Estimates, from a fitted model

Columns: ML-estimated indentation hardness [GPa]; ML-estimated characteristic Debye temperature [kelvin]; ML-estimated melting point [kelvins]; ML-estimated incompressibility [GPa]; ML-estimated formation enthalpy per atom [eV/at.]
Ge2Cl2O = 1.14 192 517 15 -1.07
SrDyAgO3 = 5.0 303 1784 100 -2.67
Rb3BeF5 = 1.25 238 925 28 -3.23
TaWC0.5N1.5 = 22.8 525 2699 380 -0.77
LaScNiTe3 = 2.51 220 1560 55 -1.28
HgH4Cl2O6 = 0.84 197 360 20 -0.36
Nb3Ge2 = 9.2 432 2373 180 -0.51
In0.3Y2.7NbO7 = 8.6 496 2243 140 -3.53